Estimates for ideal, clean interfaces

Formula	Method	Remark	Work of separation [J/m²]
P4/mmm TiAl(101) on Pm-3m TiIr3(111)	ML-r²SCAN+rVV10	-	5.52
hexagonal beryllium(10-11)/tetragonal cadmium silicon arsenide (110) junction	ML-r²SCAN+rVV10	this method failed a lab check: work of separation	1.38